According to ML-r2SCAN+D3, a-As42Ge17Se12S29 (remark: a learned potential made the glass) has a formation energy of -0.1 eV/atom.
At the ML-r²SCAN level, the (201) surface of SrAcMgAsO6 (P42/mmc) shows an ionization potential of 5.4 eV.
At the ML-r2SCAN+rVV10 level, WC(10-11) grown on SrTiO3(110) (remark: this method failed a lab check) shows a work of separation of 2.1 J/m².
According to ML-r²SCAN, a neutral La vacancy defect in La2PdSi3 (P6/mmm, No. 191) (lanthanum-rich environment) has a formation energy of 4.6 eV.
According to ML-RPBE, the CaGa4Co2Ru(110) surface (I4/mmm, No. 139) has an adsorption energy of H by RPBE of -0.5 eV.
At the ML-HSE06 level, S vacancy in PtS2 (R-3m) (remark: further charges may be stable) shows a transition level above valence band (0/-1) of 1.4 eV.
According to ML-r2SCAN+rVV10 on a learned potential's paths, migration of the Mg vacancy in chalcopyrite MgSnP2 (ion charge: 2, path: the easiest) has a migration barrier of 1.0 eV.
At the ML-r²SCAN level, SrV2O6 (C2/m) shows a hole mass of 4 m_e.
At the ML-r2SCAN+U and HSE06 level, Mn3SiO8 (Immm, No. 71) shows a static dielectric constant of 19.
According to ML-r²SCAN, Na3Al3Si2GeO12 (P-1, No. 2) has an electronic permittivity by r2SCAN of 2.5.
According to ML-r²SCAN, Ag2GaSmO4 (P-3m1, No. 164) has a formation energy of -1.8 eV per atom.
According to ML-r²SCAN, the Li2Hf4O9(112) surface (C2/c, No. 15) has an ionization potential of 6.8 eV.